These calculated values have been blurred a little, so none is exact

When substitutional yttrium on the aluminum site next to substitutional silicon on the aluminum site (Y_Al–Si_Al) in α-Al2O3 (R-3c, no. 167) is calculated with approximate DFT-HSE06, the binding energy (positive if they attract) (between neutral defects) is 1.22 eV.